Machine-learning estimates, not calculations

| crystal | symmetry | system | method | remark | result |
|---|---|---|---|---|---|
| bixbyite indium(III) oxide | Ia-3, #206 | fluorine substituting for oxygen adjacent to lutetium substituting for indium | ML-estimated HSE06 | - | binding energy (positive if they attract) (F_O(+1) + Lu_In(0) → F_O–Lu_In(+1)) 0.06 eV |
| diamond (carbon) | - | substitutional nitrogen impurity adjacent to a substitutional niobium impurity | ML-HSE06 | - | binding energy (positive if they attract) (N_C(0) + Nb_C(+1) → N_C–Nb_C(+1)) 2.2 eV |
| θ-Al2O3 | C2/m | Si on Al's site next to Zr on Al's site | ML-predicted HSE06 | shallow levels aren't counted | transition level above valence band (0/-1) 6.17 eV |
| diamond cubic silicon | - | substitutional silver impurity adjacent to a substitutional tantalum impurity | ML-HSE06 | - | binding energy (positive if they attract) (Ag_Si(-1) + Ta_Si(0) → Ag_Si–Ta_Si(-1)) 1.59 eV |